# Values estimated by a neural network for known or invented materials

crystal; symmetry; system; functional; result
La2Ga3Al intermetallic; Pmm2, orthorhombic; -; ML-r²SCAN; absorption of a small sphere in water (400 to 700 nm) 14.0 μm²/μm³
C12H14N4O5; P-1; -; ML-HSE06; estimated least direct gap with spin-orbit coupling 3.29 eV
gadolinium protactinium oxide GdPa3O9; Pnma, orthorhombic; -; ML-r²SCAN; universal anisotropy index 0.32
Sr6HoScGa6O18; R-3, rhombohedral; -; ML-r²SCAN; electron mass (in the ab plane) 0.42 m_e
Mg2TiSn; P21/m; -; ML-r²SCAN; states at Fermi level 0.323 per eV per atom
radium cobalt fluoride Ra2CoF6; Cmce, orthorhombic; -; ML-r²SCAN+U; Debye temperature of the mean phonon frequency 390 K
AcRh3Sn2 intermetallic; P6/mmm, hexagonal; -; ML-r²SCAN; reflectance (633 nm) 59.0 %
MoSe2Br12; C2/m, monoclinic; -; ML-r²SCAN+rVV10; hydrostatic bulk modulus 11 GPa
Y2WMoC3; Cm; -; ML-r²SCAN; interband ε2 (1.5 eV) 19.1
lanthanum yttrium bismuth oxide La2Y12BiO6; P1, triclinic; -; ML-r²SCAN; density 5.59 g/cm³
cesium rubidium dysprosium antimonide Cs6Rb9Dy5Sb10; Ibam, orthorhombic; -; ML-r²SCAN + spin-orbit coupling; valence spin splitting 0.00 meV
lithium copper aluminum nitride LiCuAl2N4; I-42m, tetragonal; at T = 300 K; ML-r²SCAN; median speed (heat carriers) 4.76 km/s